Machine-learned estimates follow: all values approximate what the named method would give, and none is a calculation or measurement. Some random noise has been added.

Note that the estimated HSE06 capture energy (drop in energy on adding one neutral interstitial to the neutral cluster) for one W atom in an interstitial position attached to a cluster of four Sb substituted next to a vacancy in Ge (Fd-3m) is 1.3 eV.
The estimated HSE06 number for the pair binding energy (energy of the isolated neutral defects minus that of the neutral pair) of the nearest-neighbour pair of H on the Si sublattice and interstitial Cl in Si (Fd-3m) is 3.2 eV.
What does estimated r2SCAN give for the segregation energy (best interface site versus semiconductor bulk, negative values favour pile-up) of an extra Al atom between lattice sites at the interface that Si(110) forms with Sr (fcc) (remark: an idealized interface)? -2.65 eV.
For the bulk-to-interface segregation energy for the VGe2/Ge(110) heterointerface hosting an interstitial Ta atom (remark: an idealized interface), the estimated r2SCAN value is about -2.76 eV.
